Machine-learning estimates, not calculations

Within ML-predicted r2SCAN+rVV10, a Ru(10-11)/V3Sb(110) stack is found to have a W_sep of 6.1 J m-2. a Ta2C(01-11)/OsP2(001) stack was studied in ML-predicted r2SCAN+rVV10 (remark: this method failed a lab check: work of separation), where its W_sep equals 3.47 J m-2. Within ML-predicted r2SCAN+rVV10, Pm-3m Ti3AlC(100) on P63/mcm Zr5Al3C(10-10) is found to have a W_sep of 3.2 J m-2. a GdNbO4(010)/Ca2ZnN2(110) stack was studied in ML-predicted r2SCAN+rVV10, where its W_sep equals 0.67 J m-2. an A15 W(100)/Cs2ZrCl6(100) stack was studied in ML-predicted r2SCAN+rVV10 (remark: this method failed a lab check: work of separation), where its W_sep equals 0.44 J m-2. Within ML-predicted r2SCAN+rVV10, a Th(100)/TiNiSn(100) stack (remark: this method failed a lab check: work of separation) is found to have a W_sep of 2.61 J m-2. Within ML-predicted r2SCAN+rVV10, a MgAu(110)/HfGeTe4(010) stack (remark: this method failed a lab check: work of separation) is found to have a W_sep of 0.54 J m-2. an IrO2(100)/Na(100) stack was studied in ML-predicted r2SCAN+rVV10, where its W_sep equals 2.55 J m-2. Within ML-predicted r2SCAN+rVV10, a BaAu2P4(001)/MgF2(100) stack is found to have a W_sep of 0.26 J m-2. a ScB2(10-11)/Tb(10-11) stack was studied in ML-predicted r2SCAN+rVV10, where its W_sep equals 2.61 J m-2. an Au(111)/CaPdF6(10-11) stack was studied in ML-predicted r2SCAN+rVV10 (remark: this method failed a lab check: work of separation), where its W_sep equals 0.96 J m-2. a CdZnTe2(100) [zincblende (110)]/Ag2GeS3(110) stack was studied in ML-predicted r2SCAN+rVV10, where its W_sep equals 0.34 J m-2. P6/mmm YB2(10-11) on P6222 TaGe2(10-11) was studied in ML-predicted r2SCAN+rVV10, where its W_sep equals 2.5 J m-2. Os(0001) on CoSi2(110) (fluorite structure) was studied in ML-predicted r2SCAN+rVV10 (remark: this method has passed no lab check, and failed one on pairs that react), where its W_sep equals 4.51 J m-2. Within ML-predicted r2SCAN+rVV10, a HfSe3(001)/Cs2O(0001) stack is found to have a W_sep of 0.54 J m-2. Within ML-predicted r2SCAN+rVV10, a hexagonal YSi2(11-20)/Co2FeAl(111) stack is found to have a W_sep of 4.25 J m-2.